# Estimates from a network trained on simulations for possibly hypothetical materials (not calculations)

Er$_{2}$Mn$_{2}$Cu$_{6}$SiS$_{10}$ (space group Imm2) / ML-HSE06 / high-frequency dielectric constant: 6.90
wadeite-type K$_{2}$Si$_{4}$O$_{9}$ / ML-r²SCANh / high-frequency dielectric constant: 2.55
SrCaZrTe$_{4}$ (space group P2/m) / ML-r²SCAN / high-frequency dielectric constant: 8.9
Cs₁₂ZnB₂Pb₄O₁₈ (space group R3̄c, no. 167) / ML-r²SCAN / r2SCAN-calculated ε$_{inf}$: 3.38
CuP$_{4}$I (space group P2$_{1}$) / ML-r²SCAN and HSE06 / high-frequency dielectric constant: 7.94
Sr$_{2}$La$_{2}$Sn$_{2}$O$_{7}$S (space group C222) / ML-r²SCAN / r2SCAN-calculated ε$_{inf}$: 4.79
ordered Mg$_{0.6}$Cd$_{0.4}$S (space group I$\bar{4}$m2) / ML-HSE06 / high-frequency dielectric constant: 4.27
Mg$_{24}$Al$_{15}$SeN$_{32}$ (space group P1) / ML-r²SCAN / r2SCAN-calculated ε$_{inf}$: 4.94
TlBa2BiO6 (space group C2/m) / ML-HSE06 / high-frequency dielectric constant: 5.36
Sr2LaSbO6 (space group P21/c) / ML-HSE06 / high-frequency dielectric constant: 3.62
ordered LiSn$_{0.5}$Ge$_{0.5}$SbF$_{6}$ (space group P$\bar{1}$) / ML-HSE06 / high-frequency dielectric constant: 2.69
MgThS$_{3}$ (space group R$\bar{3}$) / ML-r²SCAN / r2SCAN-calculated ε$_{inf}$: 5.80